Calculated results with some random noise added

formula  case  theory  remark  transition level below conduction band (+7/+5) [eV]
m-HfO2  nearest-neighbour configuration of In occupying one Hf site and S on the O sublattice  approximate HSE06  In_Hf–S_O(+7) may not be converged; In_Hf–S_O(+5) can rearrange into a lower defect; In_Hf–S_O(+5) may not be converged; a level of In_Hf–S_O may be missing  5.41